A fitted model's guesses for known or invented materials (not first-principles results):

ML-r²SCAN predicts that Ba2Mg5Pd5Au6 [Fmmm] has a phonon-limited resistivity at 300 K of 18.9 μΩ cm.
ML-r2SCAN+rVV10 with HSE06 band edges gives a CuZn(110)/YTaO4(−111) stack an electron barrier of 1.73 eV.
ML-r2SCAN+rVV10 predicts that H18 N4 O3 Si13 [C2/c, no. 15] has a mean electron mass of 2.9 m_e.
ML-r2SCAN+rVV10 predicts that the (100) surface of Sc2SnTe4 [C2/m] has an ionization energy of 4.54 eV.
ML-r²SCAN predicts that C6 Cr1 Ti3 Zn6 Zr8 [P4/mbm, no. 127] has an estimated band gap of 0.00 eV.
ML-r²SCAN predicts that the (40-3) surface plane of Tb3AuPd intermetallic [C2/m, no. 12] has a surface energy of 1.04 J/m2.
ML-r²SCAN predicts that As6 Ca5 Ge1 Hf2 [P3m1, no. 156] has a plasma frequency of 1.89 eV.
ML-r2SCAN+U predicts that calcium zinc fluoride (Ca2Zn3F10) [C2/m, no. 12] (at T = 300 K) has an isotopically pure lattice thermal conductivity of 2.03 W/(m K).
ML-r2SCAN+rVV10 predicts that the (20-1) surface plane of iron nickel arsenide (FeNiAs4) [P2/m, no. 10] has a work function of 5.01 eV.
ML-r²SCAN gives KZr2(PO4)3 [P21/c] a hole mass of 9.9 m_e.
ML-r2SCAN+rVV10 predicts that cubic LiCl(100)/rhombohedral RbHoSe2(11-20), lattice match 2 (remark: this method failed a lab check) has a work of separation of 0.34 J/m².
ML-r2SCAN+U, with HSE06's ε∞ predicts that Mg2P2O7 [P21/c] has a static permittivity of 6.6.
ML-r²SCAN gives Pd2AuMg2 intermetallic [P4/mbm, no. 127] a plasma frequency of 6.01 eV.
an ML model of a learned potential predicts that amorphous Al76Si24 oxynitride with 37% N has a density of 2.93 g/cm³.
an ML model of a learned potential predicts that glassy Se39Si35As15S11 has a density of 3.05 g/cm³.
ML-r2SCAN with HSE06 band edges gives a fluorine self-interstitial in rhombohedral GaF3 (remark: further charges may be stable) a transition level above valence band (+1/0) of 1.50 eV.